Surrogate-model predictions

We ran estimated r2SCAN+rVV10 on R-3m PdCoO2(01-12) on Fm-3m Ni(100) and found that its interface separation energy is 3.05 J/m².

When a film of TiAl (101) on N-ended MoN (11−20) (δ-MoN structure) is calculated with estimated r2SCAN+rVV10 (remark: this method has passed no lab check, and failed one on pairs that react), the work of interfacial separation per unit area is 3.54 J/m².

When C2/m NbTe2(10-1) on Fm-3m ZrB12(100) is calculated with estimated r2SCAN+rVV10, the interface separation energy is 1.04 J/m².

When Bi2Te2Se (0001) on top of InAs (110) is calculated with estimated r2SCAN+rVV10, the interface separation energy is 0.22 J/m².

When W2B (001) on top of NdPt2 (100) is calculated with estimated r2SCAN+rVV10, the interface separation energy is 4.57 J/m².

When Mo (111) on top of TbMg (100) is calculated with estimated r2SCAN+rVV10, the interface separation energy is 3.31 J/m².

We ran estimated r2SCAN+rVV10 on TiB (101) on top of TiAl3 (101) and found that its interface separation energy is 3.97 J/m².

We ran estimated r2SCAN+rVV10 on Mo (110) on top of BaTe3 (101) (remark: this method failed a lab check: work of separation) and found that its interface separation energy is 2.39 J/m².

We ran estimated r2SCAN+rVV10 on Al (111) on top of YZn (111) and found that its interface separation energy is 2.28 J/m².

When NdGa2 (0001) on top of AgAlTe2 (101) is calculated with estimated r2SCAN+rVV10 (remark: this method failed a lab check: work of separation), the interface separation energy is 1.67 J/m².

When orthorhombic BaTiO3 (010) on top of InP (100) is calculated with estimated r2SCAN+rVV10, the interface separation energy is 0.81 J/m².

When P-3m1 Ni2In3(0001) on Fm-3m ZrB12(111) is calculated with estimated r2SCAN+rVV10, the interface separation energy is 2.39 J/m².

When CuRhO2 (10-11) on top of Cu2S (101) is calculated with estimated r2SCAN+rVV10, the interface separation energy is 1.42 J/m².

When Pm-3m LiTl(110) on Fm-3m Rh2P(111) is calculated with estimated r2SCAN+rVV10, the interface separation energy is 2.05 J/m².

When NbAu2 (10-10) on top of Ni3C (11-23) is calculated with estimated r2SCAN+rVV10, the interface separation energy is 4.65 J/m².

We ran estimated r2SCAN+rVV10 on R-3m HgIn(10-14) on Fm-3m Au(111) and found that its interface separation energy is 1.77 J/m².